Approximate values: calculated results with some random noise added.

For reference, the approximate r2SCAN+rVV10 unrelaxed work of adhesion for Mo (110)/1L MoTe$_{2}$ is about 1.18 J m-2.
Within approximate hybrid DFT (HSE06), the dopant segregation energy (interface minus Si bulk) for interstitial H at the Si$_{0.75}$Ge$_{0.25}$/Si(001) interface (1.69×10¹⁴ atoms/cm²) (remark: the alloy is an ordered stand-in) comes to -0.06 eV.
For reference, the approximate DFT (r2SCAN) unrelaxed W$_{sep}$ for the crystalline MoPt–Al$_{2}$O$_{3}$ interface, with 2 O/nm² at the interface (remark: a learned potential made the glass) is 2.72 J m-2.
If you need the (+1/0) defect level above the top of the valence band for a $\mathrm{La_{Hf}}$-$\mathrm{Y_{Hf}}$ pair in hafnium dioxide (Pca2$_{1}$) (remark: the host may rearrange around La_Hf–Y_Hf(+1)), approximate hybrid DFT (HSE06) gives about 0.66 eV.
Question: For a $\mathrm{Ge_{C}}$-$\mathrm{H_{i}}$ pair in carbon (Fd-3m), what is the E$_{bind}$ ($\mathrm{Ge_{C}}$ (q = 0) + $\mathrm{H_{i}}$ (q = +1) → ($\mathrm{Ge_{C}}$–$\mathrm{H_{i}}$) (q = +1), positive means attraction) in approximate DFT (r2SCAN)? Answer: 0.46 eV.
In the case of diffusion of interstitial Na in wurtzite aluminium nitride (P6$_{3}$mc, +1 charge state) (remark: r2SCAN's barrier changed by +0.40 eV from the smaller supercell to the larger, so it may not be converged in the cell's size), the migration energy in the (0 0 1) plane from approximate hybrid DFT (HSE06) is 1.0 eV.
In the approximate DFT (r2SCAN) description of a $\mathrm{C_{N}}$-$\mathrm{Ge_{Al}}$ pair in wurtzite aluminium nitride (P6$_{3}$mc), the relative energy of the most stable configuration found at 3.08 Å separation (q = 0, closest pair set to zero) is about 0.73 eV.
Evaluating the (0/-1) defect level below the bottom of the conduction band for a $\mathrm{La_{Hf}}$-$\mathrm{La_{Hf}}$ pair in zircon-type hafnium orthosilicate with approximate hybrid DFT (HSE06) gives about 6.71 eV.
For the (-1/-2) defect level above the top of the valence band of a $\mathrm{In_{Ga}}$-$\mathrm{Li_{Ga}}$ pair in β-gallia, approximate DFT (r2SCAN) yields about 0.75 eV.
Turning to diffusion of the $\mathrm{Sr_{Sn}}$-$\mathrm{V_{Sn}}$ complex in rutile stannic oxide (P4$_{2}$/mnm, -6 charge state) (remark: The guest and the vacancy have formal charges of one sign, so they may repel, and be kept together only by the definition), the approximate DFT (r2SCAN) migration barrier in all three dimensions amounts to 2.64 eV.
The short answer is that the approximate r2SCAN+rVV10 with HSE06 band edges CBM of the top layer relative to the bottom layer for a phosphorene/HfS$_{2}$ van der Waals heterostructure is 0.77 eV.
Q: What is the approximate DFT (r2SCAN) relative energy of the most stable configuration found at 5.68 Å separation (q = 0, closest pair set to zero) for a $\mathrm{As_{Ge}}$-$\mathrm{B_{Ge}}$ pair in diamond-cubic germanium (Fd-3m)? A: 0.06 eV.
The approximate hybrid DFT (HSE06) migration barrier in all three dimensions for diffusion of interstitial Ca in zinc-blende gallium(III) antimonide (F-43m, +2 charge state) is about 1.41 eV.
Approximate hybrid DFT (HSE06) puts the E$_{bind}$ (neutral defects, positive means attraction) for a $\mathrm{Be_{Ga}}$-$\mathrm{Si_{In}}$ pair in CuAu-I ordered In$_{0.5}$Ga$_{0.5}$As (ordered alloy) at about 0.4 eV.
With exchange and correlation described by approximate hybrid DFT (HSE06), the energy difference ΔE (As site in the bulk-like region of Al$_{0.25}$Ga$_{0.75}$As minus main interfacial site) for P in place of As at the interface of Al0.25Ga0.75As on GaAs(001) (1.56×10¹⁴ per cm²) is about -0.1 eV.
We consider Ca on Zr's site next to Ge on Zr's site in monoclinic ZrO2 (P21/c), for which the approximate DFT (r2SCAN) relative energy of the most stable configuration found at 4.56 Å separation (q = -2, closest pair set to zero) is 0.3 eV.
